All results below come from a machine-learned surrogate that estimates what the named method would give; none is a calculation or measurement. Some random noise has been added.

If ML-hybrid DFT (HSE06) is used for a Hf–H defect pair (Hf_Ti–Hᵢ) in anatase TiO₂, the resulting Eb (neutral pair from neutral constituents, positive means attraction) is 1.2 eV.
The entry for NiGe(111) coated with Cu(111), with 9.8 atoms/nm² of H at the boundary (remark: not checked against measurements) records the ML-DFT (r2SCAN) work of separation as about 0.89 J m-2.
ML-hybrid DFT (HSE06) binding energy (positive if they attract) (between neutral defects) for Co on Si's site next to interstitial Cr in 4H-SiC (P63mc): 4.1 eV.
With the ML-DFT (r2SCAN) functional, the bulk-to-interface segregation energy for a substitutional Zn atom at the junction of Rh2Ge and Si(100) (remark: an idealized interface) works out to about -2.2 eV.
If ML-DFT (r2SCAN) is used for Pb(111)/Hf-terminated HfB2(0001) with 0.86 ML of O between film and substrate (remark: not checked against measurements), the resulting work of adhesion (energy per area to part the interface into relaxed surfaces, leaving the impurity where the energy is lower) is about 0.6 J m-2.
